ML-r2SCAN+rVV10 with HSE06 band edges gives P-62m Pd2Si(0001) on a Pnnm FeP2(010) substrate, fit 2 (remark: this method failed a lab check) a Φ_Bn of 0.36 eV.